Compound & Theory & Remark & Work of separation [J m-2] \\
\hline
tungsten disulfide (0001)/strontium orthotitanate (001) interface & ML-r2SCAN+rVV10 & this method failed a lab check & 0.4 \\
platinum manganese (001)/zinc orthostannate (010) [spinel (110)] interface & ML-r2SCAN+rVV10 & this method failed a lab check & 2.9 \\
lutetium pyrosilicate (010)/AlInP2 (100) [zincblende (110)] interface & ML-r2SCAN+rVV10 & this method failed a lab check & 1.1 \\
SrCaSi (001)/tetragonal zirconia (100) interface, coincidence cell 4 & ML-r2SCAN+rVV10 & this method failed a lab check & 1.4 \\
Fd-3m ZrMo2(111) on P4/mmm FePt(001) & ML-r2SCAN+rVV10 & this method failed a lab check & 5.6 \\
LaMg (100)/zinc orthostannate (001) [spinel (100)] interface & ML-r2SCAN+rVV10 & this method failed a lab check & 3.8 \\
ferroelectric orthorhombic zirconia (210)/lanthanum oxyselenide (0001) interface & ML-r2SCAN+rVV10 & this method failed a lab check & 1.8 \\
iron diselenide (101)/silver sulfate (011) interface & ML-r2SCAN+rVV10 & this method failed a lab check & 0.8 \\
P42/mnm GeO2(110) on P42/mnm MnO2(100) & ML-r2SCAN+rVV10 & this method failed a lab check & 1.7 \\
YAg (110)/SrAg5 (10-10) interface & ML-r2SCAN+rVV10 & this method failed a lab check & 2.1 \\
Pm-3m PdCu3(100) on Fm-3m NbC(100) & ML-r2SCAN+rVV10 & this method failed a lab check & 2.6 \\
silver (111)/Zn2PN3 (100) interface & ML-r2SCAN+rVV10 & this method failed a lab check & 1.1 \\